A fitted model's guesses (not first-principles results).

ML-r2SCAN with HSE06 band edges run on Ti3Sb on InAlAs2(001) (remark: this method failed a lab check) finished: electron Schottky barrier = 0.48 eV